Calculated results with some random noise added

Compound	Symmetry	System	Functional	Remark	Result
β-silicon nitride	P6$_{3}$/m, hexagonal	carbon on the silicon site complexed with aluminum on the silicon site	approximate HSE06	the host may rearrange around Al_Si–C_Si(+1)	binding energy (positive if they attract) (Al_Si(0) + C_Si(+1) → Al_Si–C_Si(+1)) 0.52 eV
fluorite-type nickel disilicide	Fm$\bar{3}$m, cubic	H$_{i}$ migration	approximate r2SCAN	The final single points moved r2SCAN's barrier by +0.24 eV, so it depends on the k-points, or on which electronic state a run finds	migration barrier (in all three dimensions) 0.19 eV
HZO	Pc, monoclinic	tungsten on the hafnium site complexed with aluminum on the hafnium site, an ordered alloy	approximate HSE06	-	binding energy (positive if they attract) (Al_Hf(0) + W_Hf(+2) → Al_Hf–W_Hf(+2)) 0.65 eV
α-alumina	R$\bar{3}$c, rhombohedral	hafnium on the aluminum site complexed with chlorine on the oxygen site	approximate HSE06	Cl_O–Hf_Al(0) has rearranged away from the named sites; the host may rearrange around Cl_O–Hf_Al(0)	binding energy (positive if they attract) (between neutral defects) 1.87 eV